{"formula": "VN(100)/HfS2 monolayer junction", "xc": "ML-r²SCAN+rVV10", "unrelaxed work of separation [J/m²]": 0.75}
{"formula": "Ba3Ca/a-Al2O3", "xc": "ML-r²SCAN", "remark": "a learned potential made the glass; this method failed a lab check", "effective work function [eV]": 3.27}
{"formula": "LaRh2/GaSb(110) Schottky contact", "xc": "ML-r²SCAN", "interface energy [J/m²]": -0.19}
{"formula": "orthorhombic AuLaSnTe2Se", "sg": "No. 63", "xc": "ML-HSE06", "electronic permittivity": 14.0}
{"formula": "tetragonal ordered In2CSe0.5S0.5", "sg": "No. 82", "case": "at 300 K", "xc": "ML-r²SCAN", "isotopically pure lattice thermal conductivity [W/(m K)]": 12.1}
{"formula": "NdZn(110) deposited on HoNiSb(110)", "xc": "ML-r²SCAN+rVV10", "remark": "this method failed a lab check", "work of separation [J/m²]": 2.11}
{"formula": "trigonal Sc6VSi3B4Ir", "sg": "No. 164", "xc": "ML-r²SCAN", "formation energy [eV/atom]": -0.77}
{"formula": "orthorhombic PtRu6V5", "sg": "No. 71", "xc": "ML-r²SCAN", "plasma frequency [eV]": 3.01}
{"formula": "amorphous Ta2O5-SiO2-BaO-GeO2 (28.1 mol% SiO2, 13.3 mol% BaO and 10.4 mol% GeO2, balance Ta2O5)", "xc": "ML-r²SCAN+rVV10", "remark": "a learned potential made the glass", "Young's modulus [GPa]": 77}
{"formula": "V3Pt on O-terminated diamond(111)", "xc": "ML-r²SCAN with HSE06 band edges", "remark": "this method failed a lab check", "electron barrier [eV]": 3.01}
{"formula": "face-centered cubic nickel", "case": "dilute Ag dopant", "xc": "ML-r²SCAN", "heat of solution from its element [eV]": 1.27}
{"formula": "cubic strontium hexafluorogermanate", "sg": "No. 225", "xc": "ML-r²SCAN0", "formation energy [eV/atom]": -3.38}
{"formula": "cubic silver", "sg": "No. 225", "case": "dilute Ir dopant", "xc": "ML-r²SCAN", "heat of solution from its element [eV]": 1.64}
{"formula": "BiAl0.5Sc0.5O3/KTa0.5Nb0.5O3 interface grown on LSAT(001)", "xc": "an ML model of a dielectric-dependent hybrid with spin–orbit coupling", "remark": "this method failed a lab check", "electron barrier from the first layer into the second [eV]": -0.79}
{"formula": "AlN/AlSb on AlN(0001)", "xc": "ML-HSE06 with spin–orbit coupling", "remark": "this method failed a lab check", "hole barrier from the first layer into the second [eV]": -2.44}
{"formula": "Cmcm Zr3AlN(010) on Ia-3d Y3Al5O12(110)", "xc": "ML-r²SCAN+rVV10 with HSE06 band edges", "remark": "this method failed a lab check", "electron barrier [eV]": 1.34}
{"formula": "Ba2SrZr6O15", "sg": "Aea2", "xc": "ML-HSE06", "remark": "without LO-TO splitting", "highest zone-center phonon [cm-1]": 813}
{"formula": "SrSnO3", "sg": "Pnma", "case": "Sr migration by the vacancy mechanism, charge: 2, path: the easiest", "xc": "ML-r²SCAN on a learned potential's paths", "migration barrier [eV]": 3.56}
{"formula": "CuMo3Te6", "sg": "P3m1", "xc": "ML-r²SCAN", "resistivity at 300 K [μΩ cm]": 143}
{"formula": "monolayer SnO on HfSiS", "xc": "ML-r²SCAN+rVV10 with HSE06 band edges", "remark": "this method failed a lab check", "electron barrier [eV]": 2.50}
{"formula": "orthorhombic TaCN3", "sg": "No. 31", "case": "(230) face", "xc": "ML-r²SCAN+rVV10", "surface energy [J/m2]": 0.96}
{"formula": "amorphous Hf0.58La0.28Al0.14OxNy (N/(N+O) = 0.55)", "xc": "ML-r²SCAN with HSE06's shift", "remark": "a learned potential made the glass; this method failed a lab check", "estimated Tauc gap [eV]": 3.21}
{"formula": "Ti3Ga/CdTe(110) Schottky contact", "xc": "ML-r²SCAN", "interface energy [J/m²]": 0.57}
{"formula": "Ge(111)/CdTe(111)B stack", "xc": "ML-r²SCAN+rVV10 with HSE06 band edges", "valence offset (film less substrate) [eV]": 0.89}